Learned estimates of DFT results

crystal & space group & method & mean linear thermal expansion at 300 K by r2SCAN [10⁻⁶/K] \\
\hline
TmAs$_2$Co$_4$ & Cmcm & ML-r²SCAN, quasi-harmonic to first order & 12.5 \\
Ag$_2$CaO$_4$ & I4$_1$/a & ML-r²SCAN, quasi-harmonic to first order & 9.6 \\